the LaGa0.25Sc0.75O3/La0.5Y0.5Al0.25Sc0.75O3 interface on a (001) SrZr0.75Ti0.25O3 substrate was studied in an ML model of a dielectric-dependent hybrid + SOC (remark: this method failed a lab check), where its band offset VBM(LaGa0.25Sc0.75O3) − VBM(La0.5Y0.5Al0.25Sc0.75O3) equals -0.02 eV.
Pm-3m ScAl3(110) on F-43m ZnTe(100) was studied in ML-r2SCAN+rVV10 with HSE06 band edges (remark: this method failed a lab check), where its Schottky barrier to the conduction band equals 1.25 eV.
BaCoF5 [C2/m] was studied in ML-r2SCAN+U, where its enthalpy of formation equals -3.12 eV atom⁻¹.
Within ML-r²SCAN, Th3Ni3Bi4 [I-43d] is found to have a G of 52 GPa.